Estimated by a model fitted to DFT

Crystal; Symmetry; Case; Method; Migration barrier [eV]
silicon carbide; P6_3mc; N_i diffusion, 4H, -3 charge state; surrogate r2SCAN; 2.47
zirconia; P4_2/nmc; Co_i diffusion, tetragonal, +1 charge state; ML-predicted r2SCAN; 2.03